HgCdSeS [R3m], Pm on Hg's site / ML-r2SCAN+rVV10 with HSE06 band edges (remark: further charges may be stable; 4f levels left out) / (+1/0) defect level above the top of the valence band 0.65 eV